ML-r2SCAN+rVV10 gives thallium(0001)/zirconium diselenide monolayer an unrelaxed work of adhesion of 0.62 J m⁻².

ML-r2SCAN+rVV10 predicts that tantalum(100)/WSSe monolayer (Se side down) has an unrelaxed work of adhesion of 1.43 J m⁻².

ML-r2SCAN+rVV10 predicts that rhodium(100)/zirconium nitride chloride monolayer has an unrelaxed work of adhesion of 0.54 J m⁻².

ML-r2SCAN+rVV10 gives zirconium carbide (100)/zirconium disulfide monolayer an unrelaxed work of adhesion of 0.90 J m⁻².

ML-r2SCAN+rVV10 predicts that zirconium ditelluride/tin monoxide monolayer has an unrelaxed work of adhesion of 0.21 J m⁻².

ML-r2SCAN+rVV10 predicts that thallium(10-10)/zirconium disulfide monolayer has an unrelaxed work of adhesion of 0.56 J m⁻².

ML-r2SCAN+rVV10 predicts that gold(110)/tin monoxide monolayer has an unrelaxed work of adhesion of 1.25 J m⁻².

ML-r2SCAN+rVV10 predicts that tantalum(111)/antimony telluride monolayer has an unrelaxed work of adhesion of 4.90 J m⁻².

ML-r2SCAN+rVV10 gives vanadium diselenide/molybdenum diselenide monolayer an unrelaxed work of adhesion of 0.32 J m⁻².

ML-r2SCAN+rVV10 gives monolayer Sb2Te3 on RhTe2 an unrelaxed work of adhesion of 0.35 J m⁻².

ML-r2SCAN+rVV10 predicts that nickel monoaluminide (110)/antimony telluride monolayer has an unrelaxed work of adhesion of 1.02 J m⁻².

ML-r2SCAN+rVV10 gives Pt3Sn(111)/hafnium disulfide monolayer an unrelaxed work of adhesion of 0.82 J m⁻².

ML-r2SCAN+rVV10 gives monolayer MoTe2 on Tl(10-10) an unrelaxed work of adhesion of 0.43 J m⁻².

ML-r2SCAN+rVV10 predicts that platinum ditelluride/molybdenum ditelluride monolayer has an unrelaxed work of adhesion of 0.28 J m⁻².

ML-r2SCAN+rVV10 gives silver(111)/germanium monosulfide monolayer an unrelaxed work of adhesion of 0.81 J m⁻².

ML-r2SCAN+rVV10 predicts that iron(100)/platinum diselenide monolayer has an unrelaxed work of adhesion of 2.42 J m⁻².

ML-r2SCAN+rVV10 gives vanadium nitride (100)/hafnium disulfide monolayer an unrelaxed work of adhesion of 0.75 J m⁻².

ML-r2SCAN+rVV10 predicts that monolayer WSSe (Se side down) on TaC(100) has an unrelaxed work of adhesion of 0.54 J m⁻².

ML-r2SCAN+rVV10 predicts that graphite/molybdenum disulfide monolayer has an unrelaxed work of adhesion of 0.34 J m⁻².

ML-r2SCAN+rVV10 gives lead(110)/molybdenum ditelluride monolayer an unrelaxed work of adhesion of 0.43 J m⁻².

ML-r2SCAN+rVV10 gives monolayer SnS on PdTe2 an unrelaxed work of adhesion of 0.39 J m⁻².

ML-r2SCAN+rVV10 predicts that antimony(01-12)/tin monoxide monolayer has an unrelaxed work of adhesion of 0.30 J m⁻².

ML-r2SCAN+rVV10 predicts that monolayer PdS2 on TaC(100) has an unrelaxed work of adhesion of 1.19 J m⁻².

ML-r2SCAN+rVV10 predicts that ruthenium dioxide (110)/WSi2N4 monolayer has an unrelaxed work of adhesion of 0.41 J m⁻².

ML-r2SCAN+rVV10 predicts that monolayer MoS2 on W(100) has an unrelaxed work of adhesion of 2.83 J m⁻².

ML-r2SCAN+rVV10 predicts that iridium(100)/tin diselenide monolayer has an unrelaxed work of adhesion of 4.84 J m⁻².

ML-r2SCAN+rVV10 predicts that osmium(0001)/titanium trisulfide monolayer has an unrelaxed work of adhesion of 2.99 J m⁻².

ML-r2SCAN+rVV10 predicts that AuIn2(111)/WSSe monolayer (S side down) has an unrelaxed work of adhesion of 0.42 J m⁻².

ML-r2SCAN+rVV10 gives molybdenum(111)/platinum ditelluride monolayer an unrelaxed work of adhesion of 2.62 J m⁻².

ML-r2SCAN+rVV10 gives niobium disulfide/titanium trisulfide monolayer an unrelaxed work of adhesion of 0.31 J m⁻².

ML-r2SCAN+rVV10 gives rhodium(100)/gallium telluride monolayer an unrelaxed work of adhesion of 1.64 J m⁻².

ML-r2SCAN+rVV10 predicts that gold(100)/WSi2N4 monolayer has an unrelaxed work of adhesion of 0.50 J m⁻².